largely disordered NiSr/HfSiO<sub>4</sub> gate stack, interfacial oxygen 2 nm⁻² by ML-r2SCAN meta-GGA (remark: a learned potential made the glass; this method failed a lab check) => effective work function 3.65 eV